At the ML-r2SCAN+U level, NiLi6F8 [No. 191] shows a bulk modulus B of 70 GPa.
According to ML-r2SCAN+rVV10, Ag2PbCdAl3S [Cm] has a bulk modulus B of 64 GPa.